Estimated by a model fitted to DFT

| Crystal | Functional | Remark | Result |
|---|---|---|---|
| Zr$_{2}$Ni(110) (I4/mcm) on top of BaS(100) (Fm$\bar{3}$m) | estimated r²SCAN+rVV10 | this method failed a lab check: work of separation | interface separation energy 1.41 J m⁻² |
| ZnIn$_{2}$Se$_{4}$(100) (I$\bar{4}$) on top of AlGaAs$_{2}$(100) (P$\bar{4}$m2) [zincblende (110)] | estimated r²SCAN+rVV10 | - | interface separation energy 0.64 J m⁻² |
| Pna21 BeSiN2(010) on Fmmm Cs2P3(001) | estimated r²SCAN+rVV10 | - | interface separation energy 0.48 J m⁻² |
| Co(0001) (P6$_{3}$/mmc) on top of Ta$_{5}$B$_{6}$(010) (Cmmm) | estimated r²SCAN+rVV10 | - | interface separation energy 5.72 J m⁻² |
| TaGe$_{2}$(10$\bar{1}$1) (P6$_{2}$22) on top of ZrSi$_{2}$(010) (Cmcm) | estimated r²SCAN+rVV10 | - | interface separation energy 3.16 J m⁻² |
| I4/mmm In(101) on P-62m NaO(10-10) | estimated r²SCAN+rVV10 | this method failed a lab check: work of separation | interface separation energy 0.84 J m⁻² |
| HfSi$_{2}$(101) covered by Pt$_{3}$Sn(111) | estimated r²SCAN+rVV10 | this method has passed no lab check, and failed one on pairs that react | work of interfacial separation per unit area 3.35 J m⁻² |
| F-43m CdSe(110) on F-43m TiNiSn(110) | estimated r²SCAN+rVV10 | - | interface separation energy 1.97 J m⁻² |
| MgF$_{2}$(101) (P4$_{2}$/mnm) on top of BP(110) (F$\bar{4}$3m) | estimated r²SCAN+rVV10 | - | interface separation energy 0.73 J m⁻² |
| Sb(0001) (R$\bar{3}$m) on top of CdSe(110) (F$\bar{4}$3m) | estimated r²SCAN+rVV10 | this method failed a lab check: work of separation | interface separation energy 0.26 J m⁻² |
| Cu$_{3}$TaS$_{4}$(100) (P$\bar{4}$3m) on top of CaWO$_{4}$(001) (I4$_{1}$/a) | estimated r²SCAN+rVV10 | - | interface separation energy 0.78 J m⁻² |
| P-3m1 Ag2F(01-11) on F-43m HoNiSb(110) | estimated r²SCAN+rVV10 | this method failed a lab check: work of separation | interface separation energy 2.14 J m⁻² |
| YVO$_{4}$(100) covered by Rh(111) | estimated r²SCAN+rVV10 | this method failed a lab check: a work of adhesion's change between two substrates | work of interfacial separation per unit area 1.11 J m⁻² |
| LiZnN(110) (F$\bar{4}$3m) on top of GeO$_{2}$(01$\bar{1}$1) (P3$_{1}$21) | estimated r²SCAN+rVV10 | - | interface separation energy 1.83 J m⁻² |
| LaGa$_{2}$(0001) (P6/mmm) on top of AlO$_{2}$H(100) (Pnma) | estimated r²SCAN+rVV10 | this method failed a lab check: work of separation | interface separation energy 0.81 J m⁻² |
| In(001) (I4/mmm) on top of AuSn$_{4}$(110) (Ccce) | estimated r²SCAN+rVV10 | - | interface separation energy 0.99 J m⁻² |
| CoGe(001) (C2/m) on top of SnO(001) (P4/nmm) | estimated r²SCAN+rVV10 | this method failed a lab check: work of separation | interface separation energy 1.47 J m⁻² |
| Cmc21 WP2(010) on I41/a CaMoO4(101) | estimated r²SCAN+rVV10 | this method failed a lab check: work of separation | interface separation energy 0.56 J m⁻² |
| HfB$_{2}$(0001) (P6/mmm) on top of YOF(0001) (R$\bar{3}$m) | estimated r²SCAN+rVV10 | this method failed a lab check: work of separation | interface separation energy 0.88 J m⁻² |
| P63/mmc Cd(10-11) on Pm-3n Nb3Ge(111) | estimated r²SCAN+rVV10 | - | interface separation energy 2.56 J m⁻² |
| Ba$_{2}$Nb$_{5}$O$_{9}$(001) (P4/mmm) on top of Ti$_{2}$C(100) (Fd$\bar{3}$m) | estimated r²SCAN+rVV10 | - | interface separation energy 3.6 J m⁻² |
| rutile-structured SiO$_{2}$(110) covered by Hf(0001) | estimated r²SCAN+rVV10 | this method failed a lab check: a work of adhesion's change between two substrates | work of interfacial separation per unit area 2.15 J m⁻² |
| MgB-ended MgB$_{2}$(10$\bar{1}$4) covered by Ba(110) | estimated r²SCAN+rVV10 | this method has passed no lab check, and failed one on pairs that react | work of interfacial separation per unit area 1.57 J m⁻² |
| Nb$_{2}$C(01$\bar{1}$1) covered by In(101) | estimated r²SCAN+rVV10 | this method has passed no lab check, and failed one on pairs that react | work of interfacial separation per unit area 2.36 J m⁻² |